{"compound": "amorphous Ta87Fe13 oxide", "method": "ML-r2SCAN+rVV10", "remark": "a learned potential made the glass", "formation energy [eV/atom]": -2.95}
{"compound": "orthorhombic SmPd₅Au₄", "space_group": "Cmmm, no. 65", "method": "ML-r²SCAN", "remark": "4f levels left out", "estimated band gap [eV]": 0.00}
{"compound": "cubic SrTiO₃(100)/cubic Si(110) heterojunction", "method": "ML-r2SCAN+rVV10 with HSE06 band edges", "valence offset (film less substrate) [eV]": -2.48}
{"compound": "Ta(110) on HfC(001) (rock salt structure)", "method": "ML-r2SCAN+rVV10", "remark": "this method failed a lab check", "work of separation [J/m²]": 3.47}
{"compound": "hexagonal Y₅Sn₃", "space_group": "P6₃/mcm, no. 193", "method": "ML-r²SCAN", "plasma frequency [eV]": 1.62}
{"compound": "BaCdTaN3", "space_group": "Cc", "method": "ML-HSE06", "static dielectric constant": 13.8}
{"compound": "Na3AgTa2Nb2O12", "space_group": "Pn-3", "system": "(100) surface", "method": "ML-r²SCAN", "ionization energy [eV]": 5.07}
{"compound": "amorphous Sb73Pr27 oxynitride with 29% N", "method": "ML-r²SCAN", "remark": "a learned potential made the glass", "formation energy [eV/atom]": -1.69}
{"compound": "rhombohedral ordered K₀.₆₂₅Na₀.₃₇₅Cl", "space_group": "R3̄m, no. 166", "method": "ML-r2SCAN+rVV10", "mean electron effective mass [m_e]": 0.44}
{"compound": "LaAlO₃–PbGeO₃ heterointerface on a (001) PbGeO₃ substrate", "method": "an ML model of a dielectric-dependent hybrid + spin-orbit coupling", "remark": "this method failed a lab check", "electron barrier from the first layer into the second [eV]": -3.76}
{"compound": "monoclinic NiAuSb₄", "space_group": "P2/m, no. 10", "method": "ML-r²SCAN", "plasma frequency [eV]": 5.18}
{"compound": "monoclinic KY(NH₂)₄", "space_group": "C2/c, no. 15", "system": "at a temperature of 300 K", "method": "ML-r²SCAN", "isotopically pure lattice thermal conductivity [W/(m K)]": 1.78}